Calculated results with some random noise added

We ran approximate HSE06 on a F atom occupying an O site paired with a Mg_Hf substitution in Hf0.5Zr0.5O2 in hafnia's polar orthorhombic form, with Hf and Zr in alternate (001) planes and found that its complex binding energy for total charge -1 is 0.56 eV.

When a vacancy of O next to a vacancy of O in cubic Sc2O3 is calculated with approximate HSE06, the binding energy of the +3 complex is -0.45 eV.

We ran approximate HSE06 on Ge on Al's site next to Li on Al's site in wurtzite AlN and found that its charge-conserving binding energy for Ge_Al(+1) + Li_Al(-2) → Ge_Al–Li_Al(-1) is 1.23 eV.

When the Zn-on-Si substitution paired with substitutional As on the Si site at nearest-neighbour distance in Si-I is calculated with approximate HSE06, the binding energy, neutral complex from neutral partners is 1.99 eV.

When an As_B substitution paired with substitutional beryllium on the boron sublattice in cubic BAs is calculated with approximate HSE06, the binding energy of the neutral pair is 2.33 eV.

When the nearest-neighbour configuration of the V_Y defect and a single Hf atom replacing Y in bixbyite Y2O3 is calculated with approximate HSE06, the binding energy (positive if they attract) (Hf_Y(+1) + v_Y(-3) → Hf_Y–v_Y(-2)) is 0.95 eV.

When substitutional Ba on the Hf sublattice next to a V_O vacancy in monoclinic HfO2 in P21/c is calculated with approximate HSE06, the equilibrium binding energy at mid-gap is 2.99 eV.

When Ga substituting for Si immediately neighbouring Ga substituting for Si in zinc-blende SiGe in F-43m (an ordered alloy) is calculated with approximate HSE06, the charge-neutral pair binding energy is -0.19 eV.

When phosphorus at a carbon site next to sulfur in place of one carbon atom in 4H-SiC in P63mc is calculated with approximate HSE06, the stabilization energy of the pair in P_C(+1) + S_C(+1) → P_C–S_C(+2) is -0.58 eV.

When a complex of Ga substituting for As and Sn in place of one Ga atom in zinc-blende GaAs is calculated with approximate HSE06 (remark: Ga_As–Sn_Ga(-1) can rearrange into a lower defect), the complex binding energy with E_F at mid-gap is 1 eV.

We ran approximate HSE06 on Ge on Si's site next to interstitial H in α-quartz SiO2 and found that its binding energy of the complex formed via Ge_Si(0) + H_i(+1) → Ge_Si–H_i(+1) is 0.3 eV.

We ran approximate HSE06 on B on N's site next to Si on B's site in h-BN in P63/mmc (remark: B_N–Si_B(-3) may not be converged) and found that its binding energy of the complex formed via B_N(-2) + Si_B(-1) → B_N–Si_B(-3) is -0.11 eV.

We ran approximate HSE06 on interstitial F beside a F_i interstitial in InGaZnO4 in P2/m (an ordered alloy) (remark: F_i can rearrange into a lower defect) and found that its neutral-state association energy is 2.28 eV.

We ran approximate HSE06 on interstitial O as a nearest neighbour of a single O interstitial in alpha-Al2O3 and found that its stabilization energy of the pair in O_i(+1) + O_i(+1) → O_i–O_i(+2) is 0 eV.

We ran approximate HSE06 on Al on Ga's site next to Zn on Ga's site in β-Ga2O3 and found that its complex binding energy with E_F at the host's own trapped hole's level is -0.66 eV.

When N on S's site next to a vacancy of W in bulk 2H-WS2 is calculated with approximate HSE06, the binding energy (positive if they attract) (between neutral defects) is 0.07 eV.

We ran approximate HSE06 on Ag on Zn's site next to a vacancy of Zn in wurtzite ZnO and found that its binding energy (Fermi level at the valence band's top) is 0.27 eV.

We ran approximate HSE06 on the Al_In-Ge_In pair in c-In2O3 and found that its neutral-state association energy is -0.7 eV.

When calcium in place of one gallium atom paired with an extra, interstitial lithium atom in wurtzite GaN is calculated with approximate HSE06, the energy gain upon Ca_Ga(0) + Li_i(+1) → Ca_Ga–Li_i(+1) is -0.17 eV.

We ran approximate HSE06 on a vacancy left by a missing N atom with the O-on-N substitution as its nearest neighbour in β-Si3N4 (remark: the host may rearrange around O_N–v_N(-3); the host may rearrange around O_N(-1)) and found that its binding energy (positive if they attract) (O_N(-1) + v_N(-2) → O_N–v_N(-3)) is 0.58 eV.

When a nearest-neighbor pair of a Zn_Ga substitution and substitutional Mg on the Ga sublattice in zinc-blende GaP is calculated with approximate HSE06, the binding energy of the complex formed via Mg_Ga(-1) + Zn_Ga(-1) + h⁺ → Mg_Ga–Zn_Ga(-1) is 0.06 eV.

We ran approximate HSE06 on Mg occupying one Ti site as a nearest neighbour of the Mg-on-Ti substitution in antiferrodistortive SrTiO3 (remark: sensitive to the host's soft mode; the perfect host can distort, which the reference lacks) and found that its complex binding energy, Mg_Ti(-2) + Mg_Ti(-2) → Mg_Ti–Mg_Ti(-4) is -0.01 eV.

We ran approximate HSE06 on Cl replacing a S atom paired with Se at a S site in bulk 2H-MoS2 (remark: Cl_S–Se_S(0) has its parts in two layers) and found that its binding energy of the complex formed via Cl_S(0) + Se_S(0) → Cl_S–Se_S(0) is -0.14 eV.

When a complex of Cl on the Te sublattice and the In_Cd substitutional defect at nearest-neighbour separation in zinc-blende CdTe in F-43m is calculated with approximate HSE06, the fixed-charge binding energy (q = +2) is -0.33 eV.

When the C_O-Sc_Zr complex in monoclinic ZrO2 is calculated with approximate HSE06, the neutral-state association energy is 3.01 eV.

When the N_Se-Re_W pair in 2H-WSe2 in P63/mmc is calculated with approximate HSE06 (remark: the donor level of Re_W is probably too deep), the charge-neutral pair binding energy is 1.45 eV.

We ran approximate HSE06 on an In vacancy beside Sn at an In site in cubic InP in F-43m (remark: Sn_In–v_In(0) can rearrange into a lower defect; Sn_In–v_In can rearrange into a lower defect; v_In(0) can rearrange into a lower defect; the host may rearrange around v_In(0); v_In can rearrange into a lower defect) and found that its neutral binding energy is 1.38 eV.

We ran approximate HSE06 on fluorine on the oxygen site paired with yttrium in place of one lanthanum atom in hexagonal La2O3 (remark: a level of F_O(0) may be missing) and found that its charge-neutral pair binding energy is 0.32 eV.

We ran approximate HSE06 on Al on the Si site next to a N vacancy in Si2N2O in Cmc21 (remark: Al_Si–v_N can rearrange into a lower defect; v_N(0) can rearrange into a lower defect; v_N can rearrange into a lower defect) and found that its pair binding energy at total charge -1 is 0.21 eV.

We ran approximate HSE06 on a nearest-neighbor pair of a vacancy on the carbon site and a missing carbon atom in C in Fd-3m and found that its defect-pair binding energy for v_C(-1) + v_C(-1) → v_C–v_C(-2) is 2.67 eV.